Estimates, from a fitted model

ML-estimated E_g [eV]:
CsNdCdSe3 = 2.49
BaFeInO4 = 2.19
NaInS0.36Se1.64 = 2.60
CrLa2N3 = 0.61
CdRbS3Sm = 3.07
Tm0.98CrBi0.02O3 = 3.16
Cs0.01Li0.99Br = 7.39
Ga4HgSb4Se = 0.52
AuCu3TiS4 = 1.51
BCd2Cl2KO3 = 4.86
Sr0.4Mn0.6V2SeO8 = 1.93
Br6Ca2H2Tc = 2.85
ErK2NaP2 = 1.46
Ba2ErLi5Te6 = 2.06
Sm0.98Tb0.02TiO3 = 0.74
Na3Hg2In3Te8 (P-4) = 1.27
N4NiSr4Tl2 = 0.71
Si0.1Ge0.9O2 = 5.14
BiCsHgO3 = 2.62
RbScTe3Zn = 1.38
Na2Cd0.75Zn0.25Sn2S6 (Fdd2) = 2.77
Bi2Rb2Te6TlY = 0.57
C2O2Pt = 2.37
BaCuLaO3 = 3.07